# Surrogate-model predictions for materials that may not exist

| formula | symmetry | case | theory | r²SCAN adsorption energy of O [eV] |
|---|---|---|---|---|
| ScIr2In | P4/mmm | (100) surface | ML-r2SCAN | -1.0 |